Estimates, from a fitted model

Table. ML-estimated Debye temperature [K].
Cl<sub>8</sub>Ga<sub>3</sub> is 147
platinous bromide [Pnma] is 121
BaScCu0.96Ni0.04S3 is 313
Ru<sub>3</sub>Sb<sub>2</sub> is 295
CdKMn is 174
Cr3V is 568
Bi<sub>2</sub>Y [Cmcm] is 167
Sr2Er(CuO2)4 is 374
Bi<sub>2</sub>Cl<sub>4</sub>Fe<sub>3</sub>O<sub>4</sub> is 224
BFe<sub>14</sub>Mn<sub>2</sub> is 433
Li<sub>4</sub>SnGa<sub>11.83</sub>Si<sub>0.17</sub> is 304
Ru<sub>0.26</sub>Rh<sub>0.74</sub> is 497
B<sub>2</sub>CGdRu<sub>2</sub> [I4/mmm] is 428
Ge<sub>6</sub>V<sub>6</sub>Zr is 531
CoAs<sub>1.91</sub>P<sub>1.09</sub> is 469
LuV6Si6 is 621